ML-r2SCAN+rVV10 with HSE06 band edges gives monolayer PdS2 on Ag(111) (remark: this method failed a lab check) an electron barrier of 0.44 eV. ML-r²SCAN predicts that PrY3Zn2 (space group P4/mmm) has a phonon-limited resistivity at 300 K of 72 μΩ cm. ML-r²SCAN gives Pr4Zr4GaSi7 (space group Cmcm, #63) a formation energy of -0.85 eV/atom. ML-HSE06+SOC gives an InxAl1−xP (x = 0.25)/InAs1−xSbx (x = 0.1875) heterostructure on a (110) Zn0.4375Mg0.5625S substrate (remark: this method failed a lab check) a hole barrier from the first layer into the second of -1.62 eV. an ML model of the study of a defect (r2SCAN, against HSE06's band edges) gives a Ni atom occupying a B lattice site in c-BN (remark: further charges may be stable) a defect's formation energy in mid-gap, under the growth that favours it of 5.71 eV. ML-HSE06, on the structure from r2SCANh predicts that Ge8O13 (space group R-3, #148) has an electronic permittivity in HSE06 of 3.79. ML-r²SCAN gives Ti18Ge2P3N6 (space group Pnma, #62) a plasma frequency of 1.98 eV. ML-r2SCAN with HSE06's shift predicts that amorphous Hf29As40Se31 (remark: a learned potential made the glass; this method failed a lab check) has a predicted Tauc gap of 1.86 eV.